Sr<sub>2</sub>Mn(SeO<sub>3</sub>)<sub>2</sub>Cl<sub>2</sub> [Pnnm, #58] by ML-r2SCAN+U and HSE06 -> static dielectric constant 9
InZnBi<sub>2</sub> [I4/mmm, #139], (101) surface plane by ML-r2SCAN+rVV10 -> work function 4.2 eV